Estimated by a model fitted to DFT

formula; method; remark; result
P63/mcm Hf5Ge3(0001) on P4/mmm MnPd(110); surrogate r²SCAN+rVV10; -; separation work 3.4 J m⁻²
Nb(110)/RuO2(110) (rutile type) interface; surrogate r²SCAN+rVV10; this method has passed no lab check, and failed one on pairs that react; ideal work of separation (W_sep) 4.5 J m⁻²
ScGe2(010) on CoSn2(100); surrogate r²SCAN+rVV10; -; separation work 1.7 J m⁻²
ZrTe(11-20) on LaCd(110); surrogate r²SCAN+rVV10; -; separation work 1.5 J m⁻²
fcc Co(110) on TaS3(10-1); surrogate r²SCAN+rVV10; -; separation work 2.1 J m⁻²
NiSi(001) on Pt(111); surrogate r²SCAN+rVV10; -; separation work 4.2 J m⁻²
ZrRh3(100) on LaCuOS(001); surrogate r²SCAN+rVV10; this method failed a lab check: work of separation; separation work 2.6 J m⁻²
CuAl2(110) on Cu3Sn(100); surrogate r²SCAN+rVV10; -; separation work 2.3 J m⁻²
TiO2(100) [P4_2/mnm] on TlF(001); surrogate r²SCAN+rVV10; -; separation work 0.3 J m⁻²
I4/mmm WSi2(101) on R-3c IrF3(0001); surrogate r²SCAN+rVV10; this method failed a lab check: work of separation; separation work 3.5 J m⁻²
hexagonal CdS(11-20) on InP(110); surrogate r²SCAN+rVV10; -; separation work 0.6 J m⁻²
Pd13Te3(111) on Bi(0001); surrogate r²SCAN+rVV10; -; separation work 1.6 J m⁻²
Ta2N(10-10) on SrHg(110); surrogate r²SCAN+rVV10; -; separation work 2.2 J m⁻²
trigonal SiO2(10-10) on RuGa2(010); surrogate r²SCAN+rVV10; -; separation work 2.1 J m⁻²
PdHg(101) on Li2PdO2(001); surrogate r²SCAN+rVV10; this method failed a lab check: work of separation; separation work 0.6 J m⁻²
Pnma SrGd2O4(100) on R-3m RbSmS2(0001); surrogate r²SCAN+rVV10; -; separation work 0.8 J m⁻²
ScPt3(100) on PaAs2(001); surrogate r²SCAN+rVV10; -; separation work 3.3 J m⁻²
Fd-3m LiGa(111) on Pnma Co2Si(101); surrogate r²SCAN+rVV10; -; separation work 2.3 J m⁻²
Ni(001)/SnO(001) (litharge type) interface; surrogate r²SCAN+rVV10; this method failed a lab check: a work of adhesion's change between two substrates; ideal work of separation (W_sep) 2.1 J m⁻²
R-3m PdCoO2(01-12) on Cmme Pb2OClF(001); surrogate r²SCAN+rVV10; this method failed a lab check: work of separation; separation work 0.9 J m⁻²
Cc Cu2GeSe3(010) on Pa-3 SrN2O6(110); surrogate r²SCAN+rVV10; -; separation work 0.2 J m⁻²
I41/amd Sn(101) on I4/mmm Ba2PbO4(110); surrogate r²SCAN+rVV10; this method failed a lab check: work of separation; separation work 1.2 J m⁻²
LiPb(10-11) on YF3(010); surrogate r²SCAN+rVV10; this method failed a lab check: work of separation; separation work 0.7 J m⁻²
Sr(001)/Ta-terminated TaN(0001) (tungsten carbide structure) interface; surrogate r²SCAN+rVV10; this method has passed no lab check, and failed one on pairs that react; ideal work of separation (W_sep) 2.1 J m⁻²
MnIr(112) on Li2S(111); surrogate r²SCAN+rVV10; this method failed a lab check: work of separation; separation work 1.2 J m⁻²
Fe(110) on C-ended Ti3AlC(111) (antiperovskite structure); surrogate r²SCAN+rVV10; this method has passed no lab check, and failed one on pairs that react; ideal work of separation (W_sep) 4.8 J m⁻²
δ-NbN(100) on DyH2(110); surrogate r²SCAN+rVV10; -; separation work 1.7 J m⁻²
NiAl(110)/RuSi(110) (caesium chloride type) interface; surrogate r²SCAN+rVV10; this method has passed no lab check, and failed one on pairs that react; ideal work of separation (W_sep) 3.6 J m⁻²
Bi3Se4(0001) on Mg(10-11); surrogate r²SCAN+rVV10; -; separation work 1.9 J m⁻²
NiAs(10-10) on TaAs(001); surrogate r²SCAN+rVV10; -; separation work 3.1 J m⁻²
Be(0001) on LaCd(111); surrogate r²SCAN+rVV10; -; separation work 2.3 J m⁻²
Pb(111) on TiNiSn(100); surrogate r²SCAN+rVV10; this method failed a lab check: work of separation; separation work 1.7 J m⁻²